formula, space group, system, method, remark, result
Al₂O₆Zn₃, No. 146, -, ML-r2SCAN, -, largest clamped film e31f 0.6 C/m²
InLiSe₄Si, No. 82, -, ML-r²SCAN+rVV10 shifted to the HSE06 gap, -, refractive index at 589 nm (across c) 2.6
PdCl₃ (palladium trichloride), No. 15, -, ML-r2SCAN, -, r2SCAN gap without the coupling 0.5 eV
ThN(100) on top of cubic TaN(100), -, -, ML-r²SCAN+rVV10, -, contact potential -0.7 eV
interface of Al₀.₁₂₅Ga₀.₈₇₅As₀.₅₆₂₅P₀.₄₃₇₅ with Al₀.₈₇₅Ga₀.₁₂₅As₀.₃₇₅Sb₀.₆₂₅ grown on GaAs(001), -, -, ML-HSE06 + SOC, -, predicted second layer's gap 1.0 eV
O₇₂SnSr₁₁V₂₄, No. 6, -, ML-r2SCAN, -, isochoric specific heat at 298 K 0.57 J/(g K)
AgKNpS₃, No. 63, -, ML-r²SCAN+rVV10, -, magnetic moment 0.42 μB/atom
Ag₁₅CuIn₄, No. 123, -, ML-r2SCAN, -, highest plasma frequency 7.8 eV
Ag₃Ba₂Ga, No. 44, -, ML-r2SCAN, -, lowest plasma frequency 2.5 eV
ZrSc2PoMo6, Pa-3, -, ML-r2SCAN, -, elastic constant (C12) 111 GPa
AsLiSe₂, No. 14, -, ML-r2SCAN, -, strongest infrared line 195 cm-1
Fr2CsBr3, P-3m1, -, ML-r²SCAN+rVV10, -, distance to the next valence band 0.00 eV
LiZn₁₂, No. 139, -, ML-r2SCAN, -, interband ε2 (2 eV) 35
Bi₃N₂Sr₇, No. 65, -, ML-r²SCAN+rVV10, -, reflectance (633 nm) 27 %
IrNi, No. 141, -, ML-r2SCAN, "probably metallic, and in good metals electrons carry most of the heat", minimum lattice thermal conductivity 1.1 W/(m K)
CaGa₂O₆, No. 12, -, ML-r²SCAN+U, -, longitudinal sound speed 6.3 km/s
AgClNa₂Te, No. 63, -, ML-r²SCAN+rVV10, -, distance to the next valence band 0.12 eV
Ge₃La₆S₂Te, No. 123, -, ML-r²SCAN+rVV10, -, interband ε2 (1.5 eV) 10
IrPt, No. 198, "neutral platinum-site vacancy, Pt-rich", ML-r2SCAN, -, unrelaxed formation energy 1.5 eV
amorphous Al90Co5W3Hf2 oxide, -, -, ML-r²SCAN+rVV10, a learned potential made the glass, mean coordination of the cations 4.7
ZrS2O8, P-3m1, -, ML-r2SCAN, -, elastic constant (C13) 27 GPa
AuCMn₂Ru, No. 123, -, ML-r2SCAN, -, elastic constant (C33) 393 GPa
CaNb5O8, P4/m, -, ML-r2SCAN, -, interband ε2 (1 eV) 4.3
FrK₂P, No. 225, -, ML-HSE06, -, predicted least direct gap with spin-orbit coupling 1.4 eV